Values estimated by a neural network for real and hypothetical materials

With ML-r2SCAN with HSE06 band edges, we obtain for interstitial Zn in cubic aluminum nitride in F-43m (at the allowed chemical potentials that minimize its formation energy) (remark: further charges may be stable) a formation energy for EF in the middle of the band gap of 4.21 eV. With ML-r2SCAN with HSE06 band edges, we obtain for HfOs on diamond(111) (remark: this method failed a lab check) a ΦBn of 4.24 eV.